Q: What does ML-r2SCAN+rVV10 give for Pb3SI3Br (10-2) [P21/m, No. 11]?
A: The surface energy is 0.22 J m⁻².